Surrogate-model predictions

According to ML-predicted HSE06, Sb atom at an interstitial site [+3] in Si (Fd-3m) (diamond-cubic) has a migration enthalpy of 1.53 eV.